Within ML-r²SCAN+rVV10, Nb(PF6)F4 [P-1] is found to have a heat of formation of -3.14 eV atom⁻¹.

Ni2W [I4/mcm, no. 140] was studied in ML-r²SCAN+rVV10, where its shear modulus equals 120 GPa.

Sr2PtGa [Amm2] was studied in ML-DFT-r2SCAN, where its shear modulus equals 16.4 GPa.

Within ML-DFT-r2SCAN, amorphous SiLaON (33.6 at.% Si, 4.6 at.% La, 37.1 at.% O and 24.7 at.% N) (remark: a learned potential made the glass) is found to have an estimated band gap including tail states of 3.28 eV.